Estimated by a model fitted to DFT

ML-predicted HSE06 run on monoclinic HfO2 (P21/c), Fe_Hf-W_Hf complex (remark: shallow levels aren't counted) finished: transition level above valence band (+2/+1) = 0.68 eV